In place of calculations or measurements, all entries below give a machine-learned model's estimate of what the named method would yield. Some random noise has been added.

Within the ML-estimated r2SCAN+rVV10 approximation, the relaxed film-substrate work of separation for Mo (110)/Pd2Si (10-11) (Fe2P structure) with S at a coverage of 2/3 ML between film and substrate (remark: this method has passed no lab check, and failed one on pairs that react) takes the value about 0.91 J m-2.
The ML-estimated r²SCAN number for the bulk-to-interface transfer energy (dopant energy at the best interface site minus that in the semiconductor) of the B_Si substitutional defect at the HfGe2 (C49)/Si (001) interface (remark: an idealized interface) is -0.6 eV.
For the Bi (0001)/CoSi2 (111) (fluorite structure) interface with 8.2 atoms of F per square nanometre (remark: this method has passed no lab check, and failed one on pairs that react), the ML-estimated r2SCAN+rVV10 relaxed interfacial work of separation is 0.56 J m-2.
Within the ML-estimated HSE approximation, the binding energy (positive if they attract) (between neutral defects) for the complex formed by hydrogen in an interstitial position and titanium in an interstitial position in cubic yttrium sesquioxide takes the value 2.1 eV.
